Surrogate-model predictions

We ran ML-estimated r2SCAN+rVV10 on YAg(110) grown on CoF2(100) (remark: this method failed a lab check: work of separation) and found that its work per unit area to separate the interface into two free surfaces is 2.16 J/m².
When Cmcm HfGe2(021) on Pnma LaInO3(100) is calculated with ML-estimated r2SCAN+rVV10 (remark: this method failed a lab check: work of separation), the work per unit area to separate the interface into two free surfaces is 1.25 J/m².
We ran ML-estimated r2SCAN+rVV10 on Pm-3n Nb3Au(100) on P4/mmm FePt(001) and found that its work per unit area to separate the interface into two free surfaces is 5.09 J/m².
We ran ML-estimated r2SCAN+rVV10 on CuPd(110) on CaWO4(112) (scheelite structure) (remark: this method failed a lab check: a work of adhesion's change between two substrates) and found that its reversible work per unit area to separate the interface into two free surfaces is 0.79 J/m².
We ran ML-estimated r2SCAN+rVV10 on Ni3Se2(01-12) grown on RuO2(101) and found that its work per unit area to separate the interface into two free surfaces is 1.03 J/m².
When MoC(10-11) grown on Hf3Te2(001) is calculated with ML-estimated r2SCAN+rVV10, the work per unit area to separate the interface into two free surfaces is 1.21 J/m².
When LaH2(110) grown on Sb2AsS2(20-1) is calculated with ML-estimated r2SCAN+rVV10 (remark: this method failed a lab check: work of separation), the work per unit area to separate the interface into two free surfaces is 1.48 J/m².
We ran ML-estimated r2SCAN+rVV10 on Sr2NI(10-11) grown on CaF2(110) and found that its work per unit area to separate the interface into two free surfaces is 0.45 J/m².